Surrogate-model predictions

surrogate r²SCAN+rVV10 gives tetragonal boron arsenate (100) covered by orthorhombic platinum monogermanide (001) (remark: this method failed a lab check: work of separation) a work per unit area to separate the interface into two free surfaces of 0.51 J m⁻².
surrogate r²SCAN+rVV10 gives t-ZrO2 (100) covered by cubic lanthanum nitride (100) a work per unit area to separate the interface into two free surfaces of 1.15 J m⁻².
surrogate r²SCAN+rVV10 gives Fm-3m LaS(100) on Fm-3m GdSb(100) a work per unit area to separate the interface into two free surfaces of 1.28 J m⁻².
surrogate r²SCAN+rVV10 predicts that the Pt3Sn (111)/lithium oxide (111) interface (remark: this method failed a lab check: a work of adhesion's change between two substrates) has a reversible work per unit area to separate the interface into two free surfaces of 0.72 J m⁻².
surrogate r²SCAN+rVV10 gives tetragonal barium tritelluride (101) covered by titanium disilicide (001) (Fddd) (remark: this method failed a lab check: work of separation) a work per unit area to separate the interface into two free surfaces of 1.3 J m⁻².
surrogate r²SCAN+rVV10 gives hexagonal SrCuAs (10-10) covered by rock-salt nickel oxide (100) a work per unit area to separate the interface into two free surfaces of 1.05 J m⁻².
surrogate r²SCAN+rVV10 predicts that tetragonal niobium arsenide (001) covered by L12 ThRh3 (110) has a work per unit area to separate the interface into two free surfaces of 4.95 J m⁻².
surrogate r²SCAN+rVV10 predicts that cubic ytterbium (100) covered by orthorhombic platinum silicide (100) has a work per unit area to separate the interface into two free surfaces of 3.33 J m⁻².
surrogate r²SCAN+rVV10 gives cubic PdCu3 (111) covered by hexagonal titanium monoselenide (10-10) a work per unit area to separate the interface into two free surfaces of 1.8 J m⁻².
surrogate r²SCAN+rVV10 gives cubic SrPd2 (111) covered by cubic Laves phase MgCu2 (111) a work per unit area to separate the interface into two free surfaces of 2.2 J m⁻².
surrogate r²SCAN+rVV10 gives trigonal lanthanum oxysulfide (0001) covered by hexagonal yttrium disilicide (10-10) (remark: this method failed a lab check: work of separation) a work per unit area to separate the interface into two free surfaces of 0.83 J m⁻².
surrogate r²SCAN+rVV10 gives kesterite-type Cu2ZnGeTe4 (100) covered by CrB-type nickel monoboride (110) (remark: this method failed a lab check: work of separation) a work per unit area to separate the interface into two free surfaces of 1.37 J m⁻².
surrogate r²SCAN+rVV10 predicts that P63/m Si3N4(10-10) on Cmc21 BaZnF4(110) has a work per unit area to separate the interface into two free surfaces of 1.69 J m⁻².
surrogate r²SCAN+rVV10 predicts that cubic lead telluride (110) covered by orthorhombic germanium monosulfide (001) has a work per unit area to separate the interface into two free surfaces of 0.35 J m⁻².
surrogate r²SCAN+rVV10 predicts that cubic carbon (110) covered by monoclinic barium bismuthate (111) has a work per unit area to separate the interface into two free surfaces of 2.39 J m⁻².
surrogate r²SCAN+rVV10 gives B1 magnesium oxide (100) covered by trigonal CaMg2As2 (0001) a work per unit area to separate the interface into two free surfaces of 0.6 J m⁻².
surrogate r²SCAN+rVV10 gives cubic Li2AgSb (110) covered by rhombohedral Ca2PI (10-14) a work per unit area to separate the interface into two free surfaces of 0.7 J m⁻².
surrogate r²SCAN+rVV10 gives tetragonal zinc gallium telluride (001) covered by hexagonal vanadium diboride (10-12) (remark: this method failed a lab check: work of separation) a work per unit area to separate the interface into two free surfaces of 2.2 J m⁻².
surrogate r²SCAN+rVV10 predicts that P63/mmc TaS2(0001) on C2/m NbTe2(20-1) has a work per unit area to separate the interface into two free surfaces of 0.35 J m⁻².
surrogate r²SCAN+rVV10 gives tetragonal Mo5Ge3 (100) covered by cubic LaNi2 (100) a work per unit area to separate the interface into two free surfaces of 2.56 J m⁻².
surrogate r²SCAN+rVV10 predicts that rhombohedral sodium bifluoride (11-20) covered by perovskite neodymium gallate (001) has a work per unit area to separate the interface into two free surfaces of 1.15 J m⁻².
surrogate r²SCAN+rVV10 gives rhombohedral AgScO2 (0001) covered by cubic ZrRh3 (111) (remark: this method failed a lab check: work of separation) a work per unit area to separate the interface into two free surfaces of 2 J m⁻².
surrogate r²SCAN+rVV10 gives Cmc21 MoP2(010) on Fm-3m HfN(100) a work per unit area to separate the interface into two free surfaces of 2.05 J m⁻².
surrogate r²SCAN+rVV10 gives Pm-3m Sr3BiN(110) on Pm-3m LaAlO3(110) a work per unit area to separate the interface into two free surfaces of 0.75 J m⁻².
surrogate r²SCAN+rVV10 predicts that rhombohedral nickel(II) sulfide (02-21) covered by monoclinic niobium diarsenide (20-1) has a work per unit area to separate the interface into two free surfaces of 1.32 J m⁻².
surrogate r²SCAN+rVV10 predicts that tetragonal hafnium dihydride (112) covered by orthorhombic Nb2B3 (010) has a work per unit area to separate the interface into two free surfaces of 3.8 J m⁻².
surrogate r²SCAN+rVV10 gives Pm-3m TmTl(110) on P63/mmc K3P(10-10) (remark: this method failed a lab check: work of separation) a work per unit area to separate the interface into two free surfaces of 0.7 J m⁻².
surrogate r²SCAN+rVV10 gives Fm-3m Ag(111) on Imm2 Cu2SnTe3(101) a work per unit area to separate the interface into two free surfaces of 1.11 J m⁻².
surrogate r²SCAN+rVV10 predicts that orthorhombic rhodium(III) sulfide (001) covered by CrB-type nickel monoboride (010) (remark: this method failed a lab check: work of separation) has a work per unit area to separate the interface into two free surfaces of 1.76 J m⁻².
surrogate r²SCAN+rVV10 predicts that orthorhombic Ta5B6 (111) covered by hexagonal molybdenum phosphide (10-10) has a work per unit area to separate the interface into two free surfaces of 3.45 J m⁻².
surrogate r²SCAN+rVV10 gives C2/m CuAl(001) on Fm-3m InTe(100) a work per unit area to separate the interface into two free surfaces of 1.31 J m⁻².
surrogate r²SCAN+rVV10 gives Pnma LaYO3(001) on Pnma LaScO3(001) a work per unit area to separate the interface into two free surfaces of 2.78 J m⁻².